Estimates from a network trained on simulations

Tb2Bi2SBrCl3O3 [P1, no. 1] / ML-r²SCAN and HSE06 / static dielectric constant κ 21.2